Output of a DFT surrogate.

With ML-r²SCAN, we obtain for Ni6Cu3ZnSc2B24 in Cm a predicted electronic band gap of 0.00 eV.